Properties predicted by machine learning.

We ran ML-r²SCAN with HSE06 band edges on GdB2 in contact with AlGaN2(0001) (remark: this method failed a lab check; 4f levels left out) and found that its n-type SBH is 0.99 eV.
When the amorphous Ti0.6Si0.4O2/InGaAs2 heterojunction is calculated with ML-r²SCAN with hybrid band edges (remark: a learned potential made the glass; this method failed a lab check), the ΔE_c (Ti0.6Si0.4O2 relative to InGaAs2) is 2.13 eV.
When monolayer ZrSe3 on In(101) is calculated with ML-r²SCAN+rVV10 with HSE06 band edges (remark: this method failed a lab check), the n-type SBH is 0.36 eV.
We ran ML-r²SCAN+rVV10 with HSE06 band edges on LaLuO3(100) deposited on cubic HfO2(110) and found that its ΔE_v (LaLuO3 relative to HfO2) is -0.28 eV.
We ran ML-HSE06 on TaNbGe2As6 in Pmm2 and found that its estimated E_g is 0.00 eV.
When P21/c NdPO4(010) on P42/mnm MgF2(110) is calculated with ML-r²SCAN+rVV10 (remark: this method failed a lab check), the W_sep is 0.78 J m-2.
When ScNiSb(100) on Pd7Se4(100) is calculated with ML-r²SCAN+rVV10 (remark: this method failed a lab check), the W_sep is 2.62 J m-2.
We ran ML-r2SCAN on non-crystalline Zr–Ni–N (53 at.% Zr, 26 at.% Ni and 21 at.% N) (remark: a learned potential made the glass; the modulus is about 15% above a fully relaxed glass's) and found that its E-modulus is 121 GPa.
We ran ML-r2SCAN on PdCo2Si3 in P4/mmm and found that its Drude plasma frequency is 5.10 eV.
When BaLa2Pt6Si6 in #139 is calculated with ML-r2SCAN, the K_0 is 123 GPa.
We ran ML-r²SCAN+rVV10 on non-crystalline Si0.576C0.033N0.391:H (8 at.% H, density 2.928 g/cm³) (remark: a learned potential made the glass) and found that its formation energy is -0.52 eV/atom.
When a Nb2CS2 contact to single-layer MoSSe (S side down) is calculated with ML-r²SCAN+rVV10, the unrelaxed work of separation W_sep is 0.35 J m-2.